Approximate values from a learned model for known or invented materials (not calculations):

Mn2 O6 Ru1 Sn1 (P21/m, No. 11), Sn-on-Mn antisite, in the growth that favours it most | ML-r2SCAN+rVV10 with HSE06 band edges (remark: further charges may be stable) | ΔH_f (E_F = E_VBM + E_g/2): 1.07 eV
As2 Ca2 Mg1 (Cmc21, No. 36), Al replacing Mg, in the growth that favours it most | ML-r2SCAN+rVV10 with HSE06 band edges (remark: further charges may be stable) | ΔH_f (E_F = E_VBM + E_g/2): 0.14 eV
Cu2 O3 Ti1 (Pmmn, No. 59), O self-interstitial | an ML model of the study of a defect (r2SCAN, against HSE06's band edges) (remark: further charges may be stable) | ΔE_f of the defect at midgap under optimal growth conditions for its formation: 0.79 eV
Gd4 In2 S3 Se6 (Cmc21, No. 36), F replacing S | an ML model of the study of a defect (r2SCAN, against HSE06's band edges) (remark: further charges may be stable) | ΔE_f of the defect at midgap under optimal growth conditions for its formation: 1.11 eV
HgTe (mercuric telluride) (F-43m, No. 216), interstitial H atom, in the growth that favours it most | ML-r2SCAN+rVV10 with HSE06 band edges (remark: further charges may be stable) | ΔH_f (E_F = E_VBM + E_g/2): 1.23 eV
ordered Hg0.5Cd0.5Te (P3m1, No. 156), Cu replacing Te, in the growth that favours it most | ML-r2SCAN+rVV10 with HSE06 band edges (remark: further charges may be stable) | ΔH_f (E_F = E_VBM + E_g/2): 1.45 eV
RhSbS3 (Pnma), interstitial H, in the growth that favours it most | ML-r2SCAN with HSE06 band edges (remark: further charges may be stable) | ΔH_f (E_F = E_VBM + E_g/2): 1.21 eV
tetragonal aluminium sulphide, Zn replacing Al, in the growth that favours it most | ML-r2SCAN with HSE06 band edges (remark: further charges may be stable) | ΔH_f (E_F = E_VBM + E_g/2): 0.46 eV
Rb2Na3Pa2Ag3Br18 (P21), Sr on Ag's site | an ML model of the study of a defect (r2SCAN, against HSE06's band edges, with one trapped carrier's self-interaction removed) (remark: further charges may be stable) | ΔE_f of the defect at midgap under optimal growth conditions for its formation: 0.74 eV
Cu2 Si1 Te4 Zn1 (I-42m, No. 121), interstitial H atom | an ML model of the study of a defect (r2SCAN, against HSE06's band edges) (remark: further charges may be stable) | ΔE_f of the defect at midgap under optimal growth conditions for its formation: 1.62 eV
Ca1 Ce1 S4 Tl2 (Pmc21, No. 26), vacancy on the Ce sublattice, in the growth that favours it most | ML-r2SCAN+rVV10 with HSE06 band edges (remark: further charges may be stable) | ΔH_f (E_F = E_VBM + E_g/2): 1.59 eV
AlN (aluminium nitride) (F-43m, No. 216), P replacing Al, in the growth that favours it most | ML-r2SCAN with HSE06 band edges (remark: further charges may be stable) | ΔH_f (E_F = E_VBM + E_g/2): 1.02 eV